# Machine-learning estimates (not simulated directly)

ML-HSE06 + SOC gives In0.6875Ga0.3125As0.875P0.125/Al0.3125Ga0.6875As on GaAs0.25P0.75(001) (remark: this method failed a lab check) an electron barrier from In₀.₆₈₇₅Ga₀.₃₁₂₅As₀.₈₇₅P₀.₁₂₅ into Al₀.₃₁₂₅Ga₀.₆₈₇₅As of 0.66 eV. ML-HSE06 + SOC gives the interface of In₀.₄₃₇₅Ga₀.₅₆₂₅As₀.₉₃₇₅Sb₀.₀₆₂₅ with AlAs grown on InP(001) (remark: this method failed a lab check) an electron barrier from In₀.₄₃₇₅Ga₀.₅₆₂₅As₀.₉₃₇₅Sb₀.₀₆₂₅ into AlAs of 0.60 eV. ML-HSE06 + SOC gives the interface of AlAs with In₀.₁₈₇₅Al₀.₇₅Ga₀.₀₆₂₅As₀.₆₂₅Sb₀.₃₇₅ grown on GaAs(110) (remark: this method failed a lab check) an electron barrier from AlAs into In₀.₁₈₇₅Al₀.₇₅Ga₀.₀₆₂₅As₀.₆₂₅Sb₀.₃₇₅ of -0.11 eV. ML-HSE06 + SOC gives the interface of AlₓGa₁₋ₓSb (x = 0.875) with In₀.₀₆₂₅Al₀.₄₃₇₅Ga₀.₅As₀.₅Sb₀.₅ grown on GaSb(001) (remark: this method failed a lab check) an electron barrier from Al₀.₈₇₅Ga₀.₁₂₅Sb into In₀.₀₆₂₅Al₀.₄₃₇₅Ga₀.₅As₀.₅Sb₀.₅ of -0.49 eV.